Predictions of a model fitted to DFT for possibly hypothetical materials (not calculations):

Calculations on Ca-La-Ti metallic glass (17 at.% La and 15 at.% Ti, balance Ca) with ML-r²SCAN (remark: a learned potential made the glass; the modulus is about 15% above a fully relaxed glass's) yield a Young's modulus of 20.0 GPa. With ML-r2SCAN+rVV10, we obtain for amorphous B47Sr34Si19 oxide (remark: a learned potential made the glass) a Young's modulus of 52.2 GPa. Calculations on a-SiZrBON (32.3 at.% Si, 4.3 at.% Zr, 2.8 at.% B, 26.6 at.% O and 33.9 at.% N) with ML-r2SCAN+rVV10 (remark: a learned potential made the glass) yield a Young's modulus of 158 GPa. With ML-r2SCAN+rVV10, we obtain for amorphous tin germanium gallium oxide (Ge/(Sn+Ge+Ga) = 0.14, Ga/(Sn+Ge+Ga) = 0.11) (remark: a learned potential made the glass) a Young's modulus of 120 GPa. With ML-r2SCAN+rVV10, we obtain for a-Se4S (remark: a learned potential made the glass) a Young's modulus of 10.8 GPa. With ML-r2SCAN+rVV10, we obtain for amorphous Al44Zr31La16Sc9 oxide (remark: a learned potential made the glass) a Young's modulus of 125 GPa. Calculations on amorphous zirconium germanium niobium strontium oxide (Ge/(Zr+Ge+Nb+Sr) = 0.31, Nb/(Zr+Ge+Nb+Sr) = 0.2, Sr/(Zr+Ge+Nb+Sr) = 0.18) with ML-r2SCAN+rVV10 (remark: a learned potential made the glass) yield a Young's modulus of 80 GPa. With ML-r2SCAN+rVV10, we obtain for a-HfAlON (32.7 at.% Hf, 4.9 at.% Al, 41.8 at.% O and 20.6 at.% N) (remark: a learned potential made the glass) a Young's modulus of 165 GPa. With ML-r2SCAN+rVV10, we obtain for a-SiLaON (24.6 at.% Si, 16.4 at.% La, 29.5 at.% O and 29.5 at.% N) (remark: a learned potential made the glass) a Young's modulus of 107 GPa. Calculations on a-SiBAlON (24.2 at.% Si, 8.2 at.% B, 4.8 at.% Al, 52.8 at.% O and 10.1 at.% N) with ML-r2SCAN+rVV10 (remark: a learned potential made the glass) yield a Young's modulus of 79 GPa. With ML-r²SCAN, we obtain for Fe-P metallic glass (11 at.% P, balance Fe) (remark: a learned potential made the glass; the modulus is about 15% above a fully relaxed glass's) a Young's modulus of 145 GPa. With ML-r²SCAN, we obtain for amorphous Ni32Co52B16 (remark: a learned potential made the glass; the modulus is about 15% above a fully relaxed glass's) a Young's modulus of 152 GPa. Calculations on amorphous indium zinc aluminum oxide (Zn/(In+Zn+Al) = 0.15, Al/(In+Zn+Al) = 0.14) with ML-r2SCAN+rVV10 (remark: a learned potential made the glass) yield a Young's modulus of 109 GPa. Calculations on a-IWO (W:In = 66:34) with ML-r2SCAN+rVV10 (remark: a learned potential made the glass) yield a Young's modulus of 46.9 GPa. Calculations on a-Te-Ga-Mg (9 at.% Ga and 2 at.% Mg, balance Te) with ML-r2SCAN+rVV10 (remark: a learned potential made the glass) yield a Young's modulus of 20.3 GPa. With ML-r2SCAN+rVV10, we obtain for amorphous tin tungsten zinc oxide (W/(Sn+W+Zn) = 0.18, Zn/(Sn+W+Zn) = 0.12) (remark: a learned potential made the glass) a Young's modulus of 105 GPa.